| Crystal | Functional | Remark | CBM of the second layer relative to the first layer [eV] |
|---|---|---|---|
| junction between BaTiO$_{3}$ and Ba$_{x}$Sr$_{1-x}$TiO$_{3}$ (x = 0.5) on LaScO$_{3}$(001) | an ML model of a dielectric-dependent hybrid+SOC | this method failed a lab check | 0.05 |
| β-In0.25Ga1.75O3/β-Al0.75In0.5Ga0.75O3 on β-AlIn0.5Ga0.5O3(001) | an ML model of a dielectric-dependent hybrid+SOC | this method failed a lab check | 0.23 |
| junction between β-(Al$_{x}$Ga$_{1-x}$)$_{2}$O$_{3}$ (x = 0.125) and β-Al$_{x}$In$_{1-x}$GaO$_{3}$ (x = 0.5) on β-Al$_{0.5}$Ga$_{1.5}$O$_{3}$(001) | an ML model of a dielectric-dependent hybrid+SOC | this method failed a lab check | -0.29 |
| β-Al0.75In0.25GaO3/β-Al0.5In0.25Ga1.25O3 on β-Al1.5Ga0.5O3(010) | an ML model of a dielectric-dependent hybrid+SOC | this method failed a lab check | -0.30 |
| junction between β-(Al$_{x}$Ga$_{1-x}$)$_{2}$O$_{3}$ (x = 0.75) and β-Al$_{0.25}$In$_{0.25}$Ga$_{1.5}$O$_{3}$ on β-Al$_{0.75}$In$_{0.5}$Ga$_{0.75}$O$_{3}$(001) | an ML model of a dielectric-dependent hybrid+SOC | this method failed a lab check | -1.17 |
| junction between PbZrO$_{3}$ and Sr$_{x}$Pb$_{1-x}$SnO$_{3}$ (x = 0.5) on PbZr$_{0.25}$Hf$_{0.75}$O$_{3}$(001) | an ML model of a dielectric-dependent hybrid+SOC | this method failed a lab check | -0.79 |
| junction between La$_{0.5}$Y$_{0.5}$Al$_{0.25}$Sc$_{0.75}$O$_{3}$ and Ba$_{0.5}$Pb$_{0.5}$Hf$_{0.25}$Sn$_{0.75}$O$_{3}$ on PrScO$_{3}$(001) | an ML model of a dielectric-dependent hybrid+SOC | this method failed a lab check | -1.99 |
| junction between KNb$_{x}$Sb$_{1-x}$O$_{3}$ (x = 0.75) and LaSc$_{x}$Lu$_{1-x}$O$_{3}$ (x = 0.75) on SrTiO$_{3}$(001) | an ML model of a dielectric-dependent hybrid+SOC | this method failed a lab check | 3.50 |
| BaTi0.5Ge0.5O3/K0.5Na0.5Ta0.25Nb0.75O3 on SrTiO3(001) | an ML model of a dielectric-dependent hybrid+SOC | this method failed a lab check | -1.37 |
| β-Ga2O3/β-Al1.25In0.5Ga0.25O3 on β-Al0.25Ga1.75O3(001) | an ML model of a dielectric-dependent hybrid+SOC | this method failed a lab check | 0.42 |
| β-Al0.25In0.25Ga1.5O3/β-In0.5Ga1.5O3 on β-In0.25Ga1.75O3(010) | an ML model of a dielectric-dependent hybrid+SOC | this method failed a lab check | -0.43 |
| LaScO3/BaSnO3 on SrTiO3(001) | an ML model of a dielectric-dependent hybrid+SOC | this method failed a lab check | -3.27 |
| junction between β-Ga$_{2}$O$_{3}$ and β-(Al$_{x}$In$_{1-x}$)$_{2}$O$_{3}$ (x = 0.75) on β-AlGaO$_{3}$(001) | an ML model of a dielectric-dependent hybrid+SOC | this method failed a lab check | 0.75 |
| junction between β-(Al$_{x}$Ga$_{1-x}$)$_{2}$O$_{3}$ (x = 0.125) and β-Al$_{x}$In$_{1-x}$GaO$_{3}$ (x = 0.5) on β-Al$_{0.5}$Ga$_{1.5}$O$_{3}$(010) | an ML model of a dielectric-dependent hybrid+SOC | this method failed a lab check | -0.42 |
| junction between β-Ga$_{2}$O$_{3}$ and β-(Al$_{x}$Ga$_{1-x}$)$_{2}$O$_{3}$ (x = 0.125) on β-Al$_{1.25}$In$_{0.5}$Ga$_{0.25}$O$_{3}$($\bar{2}$01) | an ML model of a dielectric-dependent hybrid+SOC | this method failed a lab check | 0.17 |
| junction between β-(In$_{x}$Ga$_{1-x}$)$_{2}$O$_{3}$ (x = 0.25) and β-(Al$_{x}$Ga$_{1-x}$)$_{2}$O$_{3}$ (x = 0.625) on β-Ga$_{2}$O$_{3}$(001) | an ML model of a dielectric-dependent hybrid+SOC | this method failed a lab check | 1.42 |
| junction between AgTaO$_{3}$ and Ba$_{0.5}$Ca$_{0.5}$Zr$_{0.25}$Hf$_{0.75}$O$_{3}$ on SrTiO$_{3}$(001) | an ML model of a dielectric-dependent hybrid+SOC | this method failed a lab check | 1.66 |
| junction between Ba$_{x}$Pb$_{1-x}$SnO$_{3}$ (x = 0.5) and Sr$_{x}$Pb$_{1-x}$HfO$_{3}$ (x = 0.5) on Sr$_{0.5}$Pb$_{0.5}$SnO$_{3}$(001) | an ML model of a dielectric-dependent hybrid+SOC | this method failed a lab check | 1.93 |
| NaTa0.25Nb0.75O3/SrTi0.75Ge0.25O3 on SrTiO3(001) | an ML model of a dielectric-dependent hybrid+SOC | this method failed a lab check | 0.34 |
| junction between Ba$_{x}$Sr$_{1-x}$ZrO$_{3}$ (x = 0.5) and Ba$_{x}$Ca$_{1-x}$HfO$_{3}$ (x = 0.5) on KTa$_{0.75}$Nb$_{0.25}$O$_{3}$(001) | an ML model of a dielectric-dependent hybrid+SOC | this method failed a lab check | 0.48 |
| KNbO3/BaSn0.5Ge0.5O3 on AgNbO3(001) | an ML model of a dielectric-dependent hybrid+SOC | this method failed a lab check | -0.95 |
| KTa0.5Sb0.5O3/K0.5Ag0.5NbO3 on Ba0.5Pb0.5TiO3(001) | an ML model of a dielectric-dependent hybrid+SOC | this method failed a lab check | -1.66 |
| PbTiO3/AgNbO3 on KTa0.5Nb0.5O3(001) | an ML model of a dielectric-dependent hybrid+SOC | this method failed a lab check | -0.44 |
| junction between KTa$_{x}$Nb$_{1-x}$O$_{3}$ (x = 0.5) and BaTiO$_{3}$ on CaTiO$_{3}$(001) | an ML model of a dielectric-dependent hybrid+SOC | this method failed a lab check | 0.32 |